Output of a DFT surrogate for possibly hypothetical materials (not calculations).

With ML-r2SCAN, we obtain for Si2Rh3Ga2 [C2/m] a reflectance at a wavelength of 650 nm of 47 %.
Calculations on BaPt$_{2}$GeCo [#129] with ML-r2SCAN yield a reflectance at a wavelength of 650 nm of 53 %.
With ML-r2SCAN, we obtain for ordered Mg$_{0.5}$Zn$_{0.5}$Al$_{3}$ [#38] a reflectance at a wavelength of 650 nm of 83 %.
Calculations on Sc4PtAl3 [Pmm2] with ML-r2SCAN yield a reflectance at a wavelength of 650 nm of 57 %.
With ML-r2SCAN, we obtain for Rh$_{2}$FeZn$_{3}$Sc$_{12}$Hf$_{6}$ [#1] a reflectance at a wavelength of 650 nm of 54 %.
With ML-r2SCAN, we obtain for Sn$_{4}$Ag$_{6}$Ba [#187] a reflectance at a wavelength of 650 nm of 68 %.
Calculations on Ti2Mn6Ni6Pd2N7 [R-3m] with ML-r2SCAN yield a reflectance at a wavelength of 650 nm of 52 %.
With ML-r2SCAN, we obtain for Nb$_{2}$Ti$_{15}$B$_{12}$ [#12] a reflectance at a wavelength of 650 nm of 51 %.